According to ML-r²SCAN+rVV10, Fr2KScBr6 (C2) has a mean electron mass of 7 m_e.